Estimated by a model fitted to DFT

{"formula": "monoclinic HfO2", "case": "La_Hf-Ni_i complex", "xc": "surrogate HSE06", "binding energy (positive if they attract) (La_Hf(-1) + Ni_i(0) → La_Hf–Ni_i(-1)) [eV]": 0.35}
{"formula": "monoclinic ZrO2", "case": "nearest-neighbor pair of a Co_i interstitial and substitutional nitrogen on the oxygen sublattice", "xc": "estimated HSE06", "charge-neutral pair binding energy [eV]": 3.02}
{"formula": "rock-salt MgO", "case": "nearest-neighbour configuration of a single P atom replacing O and B substituting for Mg", "xc": "estimated HSE06", "energy lowering upon pairing, B_Mg(+1) + P_O(0) → B_Mg–P_O(+1) [eV]": 2.02}
{"formula": "wurtzite ZnO", "sg": "P63mc", "case": "K on Zn's site next to interstitial Be", "xc": "ML-predicted HSE06", "binding energy when E_F lies at mid-gap [eV]": 1.56}
{"formula": "bixbyite In2O3", "case": "Sc_In-N_i complex", "xc": "ML-estimated HSE06", "complex binding energy with E_F at the conduction band's bottom [eV]": 0.41}
{"formula": "zinc-blende ZnS", "sg": "F-43m", "case": "Hf_Zn substitutional defect adjacent to an empty Zn lattice site", "xc": "ML-estimated HSE06", "neutral complex dissociation energy [eV]": 5.13}
{"formula": "zinc-blende InP", "sg": "F-43m", "case": "vacant In site next to the F interstitial", "xc": "surrogate HSE06", "complex binding energy for total charge -1 [eV]": 1.16}
{"formula": "β-Ga2O3", "case": "I_O substitution beside I at an O site", "xc": "ML-HSE06", "binding energy (positive if they attract) (Fermi level at mid-gap) [eV]": -0.25}